Ir2RuPt12Rh21 (space group F-43m)
functional: ML-r²SCAN
ρ(300 K): 13 μΩ-cm

FeGe2YZn (space group P3m1)
functional: ML-r²SCAN
modulus of rigidity (G): 40 GPa

Ge4Hf3InNi4 (space group P-6m2)
functional: ML-r²SCAN
ρ(300 K): 48 μΩ-cm

Fe2NiRu (space group Fm-3m)
functional: ML-r²SCAN
estimated electronic band gap: 0.0 eV

AlSb0.875As0.125/Hg0.375Cd0.625S0.375Se0.625 heterojunction, pseudomorphic on GaSb(001)
functional: ML-HSE06 + SOC
remark: this method failed a lab check
conduction band offset E_c(Hg0.375Cd0.625S0.375Se0.625) − E_c(AlAs0.125Sb0.875): -1.4 eV

SiO(SO3) (space group I-4), N on O's site
functional: ML-HSE06
remark: further charges may be stable
ε(-1/0) − E_v: 2.9 eV

BaHCl (001) with a RuO2 (110) overlayer
functional: ML-r2SCAN+rVV10
remark: this method failed a lab check
work of separation (WoS): 0.7 J m⁻²

amorphous Ge30As13Te57
functional: ML-r2SCAN+D3
remark: a learned potential made the glass
estimated gap without tail states: 1.0 eV

amorphous Al0.5Ti0.5O1.5N0.17/InP interface
functional: ML-r2SCAN with hybrid band edges
remark: a learned potential made the glass; this method failed a lab check
electron tunneling barrier: 1.6 eV

V2Zn5 (space group R-3m)
functional: ML-r²SCAN
ΔE_f: -0.1 eV/atom

C12H12LaIN2O3 (space group P-1)
functional: ML-r2SCAN+rVV10
ΔE_f: -0.4 eV/atom

amorphous Sc13.9Si12.4La11.3O62.5
functional: ML-r²SCAN
remark: a learned potential made the glass
ΔE_form: -3.5 eV/atom

Ag8GaAu2 (space group P21/m), (10-2) surface
functional: ML-r²SCAN
work function: 4.5 eV

MgN3Nb2 (space group P6_3/mcm), (11-20) face
functional: ML-GGA-PBEsol
work function: 3.7 eV

interface between Y (0001) and K-ended KMgF3 (001)
functional: ML-r2SCAN+rVV10
remark: this method failed a lab check
interfacial cleavage energy: 0.5 J m⁻²

amorphous W20.5Ba16.8O31.3N31.3
functional: ML-r²SCAN
remark: a learned potential made the glass
ε_s: 13